Neither calculated nor measured, every value below is a machine-learned model's estimate of what the named method would find. Some random noise has been added.

The dopant segregation energy (positive if the dopant prefers the semiconductor interior to every interface site) for the Mn interstitial in the interfacial region of NbNi3 (relaxed from COD 1522733)/Si(100) (remark: an idealized interface), according to ML-predicted DFT-r2SCAN, is about -1.5 eV.
Applied to a substitutional Sn atom at the interface of Cr on Ge(111) (remark: an idealized interface), ML-predicted DFT-r2SCAN gives the best-site segregation energy (interface minus semiconductor interior) as -0.29 eV.
The ML-predicted DFT-r2SCAN value of the dopant segregation energy (positive if the dopant prefers the semiconductor interior to every interface site) for W at an interstitial site at the interface of Ru2Si on Ge(111) (remark: an idealized interface) is -3.8 eV.
Within the ML-predicted DFT-r2SCAN approximation, the segregation energy (dopant energy at the best interface site minus that inside the semiconductor) for the Cd/Si(111) heterointerface hosting the S interstitial (remark: an idealized interface) takes the value -3.35 eV.
If you need the bulk-to-interface transfer energy (dopant energy at the best interface site minus that in the semiconductor) for the EuSi2 (ThSi2 type)/Si(110) interface with the Sn-on-Si substitution (remark: an idealized interface), ML-predicted DFT-r2SCAN gives about -0.87 eV.
Result for interstitial F at the plane of contact between ZrGe (FeB type) and Si(111) (remark: an idealized interface), ML-predicted DFT-r2SCAN level, segregation energy (best interface site versus semiconductor bulk, negative values favour pile-up): about -1.72 eV.
For the Nb interstitial at the interface of Nb3Rh on SiGe(110) (remark: an idealized interface), ML-predicted DFT-r2SCAN gives the dopant segregation energy (best interface site relative to the semiconductor interior, negative if the interface is preferred) as about -3.41 eV.
Estimated bulk-to-interface transfer energy (dopant energy at the best interface site minus that in the semiconductor) for B at an interstitial site placed at the Mo3Ge-on-SiGe(110) interface (remark: an idealized interface) (ML-predicted DFT-r2SCAN): -3.5 eV.
According to ML-predicted DFT-r2SCAN, the interfacial segregation energy (energy at the preferred interface site, taking the semiconductor interior as zero) for C substituting for Si placed at the Ti3Sb-on-Si(100) interface (remark: an idealized interface) equals -1.5 eV.
Q: What is the ML-predicted DFT-r2SCAN interfacial segregation energy for the Li interstitial placed at the Ti5Si3-on-Ge(110) interface (remark: an idealized interface)? A: about -0.6 eV.
The ML-predicted DFT-r2SCAN data give the dopant segregation energy (positive if the dopant prefers the semiconductor interior to every interface site) for a single Ag interstitial at the interface of VGe2 on Si(100) (remark: an idealized interface) as about -2.6 eV.
The predicted segregation energy (final minus initial energy as the dopant leaves the semiconductor interior for the best interface site) for the PdSn4 (relaxed from COD 1536196)/Si(110) heterointerface hosting substitutional Mg (remark: an idealized interface), using ML-predicted DFT-r2SCAN, is -1.99 eV.
[ML-predicted DFT-r2SCAN] The bulk-to-interface segregation energy for HfMo2 on Si(100) with an interstitial Co atom at the interface (remark: an idealized interface) is -2.3 eV.
The predicted segregation energy (best interface site versus semiconductor bulk, negative values favour pile-up) for an interface between Mo (bcc) and SiGe(100) containing an extra Pd atom between lattice sites (remark: an idealized interface), using ML-predicted DFT-r2SCAN, is -2.1 eV.
